These calculated values have been blurred a little, so none is exact

{"compound": "polar orthorhombic HfO2", "space_group": "Pca21", "system": "complex of substitutional La on the Hf sublattice and Zr replacing a Hf atom", "method": "approximate HSE06", "remark": "the host may rearrange around La_Hf–Zr_Hf(+1)", "ε(+1/0) − E_V [eV]": 0.6}